Neural-network predictions for known or invented materials (not calculations)

We ran ML-r2SCAN on YTaV3Sb6 (R3m, No. 160) and found that its ρ(300 K) is 118 μΩ-cm.
We ran ML-r2SCAN with HSE06's shift on glassy Ge–Sb–Se (21 at.% Ge, 33 at.% Sb and 46 at.% Se) (remark: a learned potential made the glass; this method failed a lab check) and found that its predicted E_Tauc is 0.75 eV.
When a ZnMg/a-ZrO2 gate stack is calculated with ML-r2SCAN (remark: a learned potential made the glass), the W_sep (unrelaxed) is 1.90 J/m2.
When Mg6PdAg3 (P21/m, No. 11) is calculated with ML-PBEsol, the ρ(300 K) is 6.1 μΩ-cm.
We ran an ML model of a dielectric-dependent hybrid+SOC on the La0.5Y0.5Al0.25In0.75O3/SrSnO3 interface grown on Ba0.5Pb0.5TiO3(001) (remark: this method failed a lab check) and found that its valence band offset ΔEv (positive if lower in SrSnO3) is 0.88 eV.
We ran ML-r2SCAN on Be12CoSi10B6 (Immm, No. 71) and found that its average linear thermal expansivity at T = 300 K is 9.2 ×10⁻⁶ K⁻¹.
We ran ML-HSE06 on Sc2Ni3Te8O12 (P21/m, No. 11) and found that its predicted VBM–CBM gap is 0.03 eV.
We ran ML-HSE06 on CaAl2Te2S2 (P3c1, No. 158) and found that its ion-clamped dielectric constant is 5.42.